ML-r2SCAN shifted to the HSE06 gap predicts that PdP₂ (space group P2₁/c, #14) has a refractive index at a wavelength of 589 nm of 5.19.

ML-r2SCAN+rVV10 shifted to the HSE06 gap predicts that C₁₆H₁₉BrO₃Se (space group P-1, #2) has a refractive index at a wavelength of 589 nm of 1.80.

ML-r2SCAN shifted to the HSE06 gap gives K₂BiPuF₈ (space group I-4, #82) a refractive index at a wavelength of 589 nm of 1.59.

ML-r2SCAN shifted to the HSE06 gap gives RuAs₃O₉ (space group Cc, #9) a refractive index at a wavelength of 589 nm of 1.97.

ML-r2SCAN shifted to the HSE06 gap + SOC gives Tl₂NpBr₆ (space group P-31m, #162) a refractive index at a wavelength of 589 nm of 2.09.

ML-r2SCAN shifted to the HSE06 gap gives BaLuSi₄N₇ (space group P6₃mc, #186) a refractive index at a wavelength of 589 nm of 2.19.

ML-r2SCAN+U shifted to the HSE06 gap gives Ra₄Sc₂Fe₂O₁₁ (space group Pmc2₁, #26) a refractive index at a wavelength of 589 nm of 2.46.

ML-r2SCAN shifted to the HSE06 gap gives Rb2In2B2P4O16(OH)2 (space group P-1) a refractive index at a wavelength of 589 nm of 1.60.

ML-r2SCAN shifted to the HSE06 gap gives K₄Np₂Sn₂Se₇ (space group P-1, #2) a refractive index at a wavelength of 589 nm of 2.81.

ML-r2SCAN+rVV10 shifted to the HSE06 gap predicts that Rb₆AlTe₆Au₃ (space group P-1, #2) has a refractive index at a wavelength of 589 nm of 2.57.

ML-r2SCAN+U shifted to the HSE06 gap gives Hf₂GaFeBiO₉ (space group P-4, #81) a refractive index at a wavelength of 589 nm of 2.58.

ML-r2SCAN shifted to the HSE06 gap predicts that NaY₃F₁₀ (space group Fm-3m, #225) has a refractive index at a wavelength of 589 nm of 1.51.

ML-r2SCAN shifted to the HSE06 gap predicts that Mg₇Ge₈B₁₄O₄₄ (space group C2/c, #15) has a refractive index at a wavelength of 589 nm of 1.74.

ML-r2SCAN shifted to the HSE06 gap + SOC gives CdGa₂S₄ (space group C2/m, #12) a refractive index at a wavelength of 589 nm of 2.53.

ML-r2SCAN+rVV10 shifted to the HSE06 gap gives CsHoTe2 (space group R3m) a refractive index at a wavelength of 589 nm of 2.74.

ML-r2SCAN+U shifted to the HSE06 gap gives Mg₂NiWO₆ (space group Fm-3m, #225) a refractive index at a wavelength of 589 nm of 2.22.

ML-r2SCAN+rVV10 shifted to the HSE06 gap predicts that C₁₅H₁₃N₃Se₅ (space group P-1, #2) has a refractive index at a wavelength of 589 nm of 2.32.

ML-r2SCAN+rVV10 shifted to the HSE06 gap predicts that Rb2BaCe2S6 (space group C2/m) has a refractive index at a wavelength of 589 nm of 2.45.

ML-r2SCAN+U shifted to the HSE06 gap gives FeMnSn₂O₆ (space group Cmmm, #65) a refractive index at a wavelength of 589 nm of 2.15.

ML-r2SCAN+rVV10 shifted to the HSE06 gap predicts that NaRbK₄Bi₂ (space group P-6m2, #187) has a refractive index at a wavelength of 589 nm of 2.80.

ML-r2SCAN shifted to the HSE06 gap + SOC gives FrPbAs (space group R3m, #160) a refractive index at a wavelength of 589 nm of 3.54.

ML-r2SCAN shifted to the HSE06 gap gives RbTb2CuS4 (space group Cmcm) a refractive index at a wavelength of 589 nm of 2.55.

ML-r2SCAN shifted to the HSE06 gap predicts that Rb₂NaAl₃H₁₂ (space group R-3m, #166) has a refractive index at a wavelength of 589 nm of 1.80.

ML-r2SCAN+rVV10 shifted to the HSE06 gap predicts that Sr2Hf3Zr6Te18Au4S4 (space group P-1) has a refractive index at a wavelength of 589 nm of 4.14.